Formula  Symmetry  Functional  Refractive index
NaDyS2  R-3m  ML-r2SCAN  2.19
PS3Sr  P21/c, no. 14  ML-HSE06  2.10